# Predictions of a model fitted to DFT for materials that may not exist

## V2Ni3Se8 (Pbam)
ML-r²SCAN+rVV10 results
lattice contribution to the thermal conductivity at 300 K (directional average, single isotope per element, r2SCAN + BTE): 8.3 W m⁻¹ K⁻¹

## V5GaCuO15 (C2/m)
ML-DFT-r2SCAN results
lattice contribution to the thermal conductivity at 300 K (directional average, single isotope per element, r2SCAN + BTE): 2.61 W m⁻¹ K⁻¹

## Lu4HfSi2O12 (Pmmn)
ML-DFT-r2SCAN results
lattice contribution to the thermal conductivity at 300 K (directional average, single isotope per element, r2SCAN + BTE): 9.8 W m⁻¹ K⁻¹

## TlCu3In6GeS13 (R3), temperature: 300
ML-r²SCAN+rVV10 results
lattice contribution to the thermal conductivity at 300 K (directional average, single isotope per element, r2SCAN + BTE): 0.48 W m⁻¹ K⁻¹

## RbGe (P-3c1)
ML-r²SCAN+rVV10 results
lattice contribution to the thermal conductivity at 300 K (directional average, single isotope per element, r2SCAN + BTE): 0.42 W m⁻¹ K⁻¹

## Ca2PbRuO6 (I4/m), 300 K
ML-DFT-r2SCAN results
lattice thermal conductivity κl in the absence of isotopic disorder: 2.72 W m⁻¹ K⁻¹

## Na2InRhS4 (R-3m), 300 K
ML-DFT-r2SCAN results
lattice thermal conductivity κl in the absence of isotopic disorder: 4.5 W m⁻¹ K⁻¹

## Ca2ZnAs2 (Cmc21), at 300 K
ML-DFT-r2SCAN results
lattice thermal conductivity κl in the absence of isotopic disorder: 2.36 W m⁻¹ K⁻¹